This document contains no calculations or measurements, only machine-learned estimates of what each named method would give. Some random noise has been added.

When the Ge_{Si}-Ta_{i} complex in 4H-SiC is treated with ML-estimated DFT-HSE06, the pair binding energy (neutral pair from neutral constituents, isolated defects minus complex) is 0.7 eV.
With exchange and correlation described by ML-estimated DFT-HSE06, the Eb (neutral pair from neutral constituents, isolated defects minus complex) for F on O's site next to Na on Ge's site in rutile GeO2 (P42/mnm) is 4.5 eV.
Method: ML-estimated DFT-HSE06; property: complex binding energy (positive means attraction) for neutral defects; structure: the complex formed by zinc on a lattice site and the molybdenum interstitial in cubic diamond (carbon); value: 5.2 eV.
Our ML-estimated DFT-HSE06 estimate of the complex binding energy (positive = bound) for neutral pair from neutral constituents for interstitial F next to interstitial Pt in ZrSiO4 (I41/amd) is 4.8 eV.
For the nearest-neighbour pair of an extra Pt atom on the monolayer and a vacancy on the S sublattice in monolayer MoS<sub>2</sub>, we find the ML-estimated DFT-HSE06 pair binding energy (energy of the isolated neutral defects minus that of the neutral pair) to be 3.9 eV.
For a vacancy of Si next to S on N's site in beta-Si3N4 (P63/m), the binding energy (neutral defects, > 0 is attractive) at the ML-estimated DFT-HSE06 level of theory is 7.13 eV.
At the ML-estimated DFT-HSE06 level, the pair binding strength (energy by which the neutral pair lies below its separate neutral constituents) for monolayer WSe<sub>2</sub> containing the H adatom and an extra S atom on the monolayer as nearest neighbours is about 1.6 eV.
Turning to Be substituting for Mo with the Mo monovacancy as its nearest neighbour in monolayer MoS<sub>2</sub> (remark: all defects neutral), the ML-estimated DFT-HSE06 defect-pair binding energy amounts to 1.1 eV.
System: Sr on Hf's site next to interstitial Pt in HfSiO4 (I41/amd); functional: ML-estimated DFT-HSE06; E_bind (positive = bound) for neutral defects: about 6.18 eV.
The ML-estimated DFT-HSE06 prediction for the pair binding energy (isolated defects minus complex) for neutral defects of Pd on Si's site next to interstitial B in beta-Si3N4 (P63/m) is about 9.4 eV.
Here the binding energy of the complex (energy cost of separating the pair) for neutral pair from neutral constituents for the complex formed by the cobalt interstitial and a silicon substitutional on oxygen in wurtzite beryllia (P6$_{3}$mc) is given by ML-estimated DFT-HSE06 as 5.6 eV.
According to ML-estimated DFT-HSE06, the pairing energy (isolated neutral defects minus neutral pair, positive if bound) for the Cr_W substitutional defect next to the Ag adatom in monolayer WSe<sub>2</sub> equals 1.8 eV.
[ML-estimated DFT-HSE06] The binding energy for neutral pair from neutral constituents (positive if bound) for substitutional vanadium on the Sn site adjacent to substitutional Re on the Sn site in rutile SnO₂ (P4₂/mnm, No. 136) is 1.9 eV.
We consider a pair made of the Sc interstitial and a Si-for-O substitution in θ-aluminum(III) oxide (#12), for which the ML-estimated DFT-HSE06 binding energy for neutral pair from neutral constituents (energy cost of separating the pair) is 3.5 eV.
The entry for the Y-Zn pair (Y_{Si}–Zn_{i}) in hafnon (hafnium orthosilicate) records the ML-estimated DFT-HSE06 binding energy Eb for neutral pair from neutral constituents (isolated defects minus complex) as 7.3 eV.
The binding energy (positive if they attract) (between neutral defects) for the H-Ni pair (H_O–Ni_i) in wurtzite beryllium oxide (P63mc), according to ML-estimated DFT-HSE06, is 5.35 eV.
